formula	space group	case	method	remark	result
melt-quenched amorphous Hf₁₆.₅Zr₇.₄Lu₆.₇Al₄.₆O₆₄.₈	-	-	ML-r2SCAN with HSE06's shift	a learned potential made the glass; this method failed a lab check	predicted Tauc band gap 5.38 eV
CuAlO₂(01−12) covered by Mo(110)	-	-	ML-r2SCAN+rVV10 with HSE06 band edges	-	Ec − EF at the interface 1.82 eV
P-6m2 MoP(0001) on R-3m B(01-12)	-	-	ML-r2SCAN+rVV10 with HSE06 band edges	this method failed a lab check	Ec − EF at the interface 1.27 eV
amorphous titanium-bismuth-silicon (61 at.% Ti, 5 at.% Bi and 34 at.% Si)	-	-	ML-r2SCAN	a learned potential made the glass	formation energy relative to the pure elements -0.45 eV atom⁻¹
DyCu4Y8	I4/mmm	-	ML-r2SCAN	-	plasma frequency 2.05 eV
film of V(100) on Sr₂ZnN₂(110)	-	-	ML-r2SCAN+rVV10	this method failed a lab check	work of separation W_sep 2.49 J/m2
rhombohedral CdMnC₂O₆	R3m, rhombohedral	-	ML-r2SCAN+U and HSE06	-	electronic dielectric constant 2.96
P-4m2 InGaP2(100) [zincblende (110)] on Fm-3m ZrO2(111)	-	-	ML-r2SCAN+rVV10 with HSE06 band edges	-	valence band lineup (InGaP₂ measured from ZrO₂) 2.86 eV
trigonal CuSbTe₂	P3m1, trigonal	Cu vacancy diffusion, ion charge: 2, path: the easiest	ML-r2SCAN+rVV10 on a learned potential's paths	-	migration barrier 0.84 eV
Bi	R-3m	dilute Ga solute	ML-r2SCAN+rVV10	-	solution enthalpy referenced to the pure solute element 0.59 eV
orthorhombic C₆F₉NO₄	P2₁2₁2₁, orthorhombic	-	ML-r2SCAN+rVV10	-	effective mass of electrons 12.6 m0
ML PbI₂ contacted by ZrSiS	-	-	ML-r2SCAN+rVV10	-	unrelaxed work of adhesion 0.23 J/m2
Nd3Al4PS4Br10	P-1	-	ML-LDA	-	shear modulus G 9.4 GPa
TlTaSe3	P21/c	(010) surface	ML-r2SCAN+rVV10	-	ionization energy 5.24 eV
triclinic HgTh₂P₂O₂	P-1, triclinic	-	ML-HSE06	-	predicted bandgap energy 0.88 eV
rhombohedral CuMg₂O₂Br(01-15) surface	R-3m, rhombohedral	-	ML-r2SCAN	-	ionization energy 4.59 eV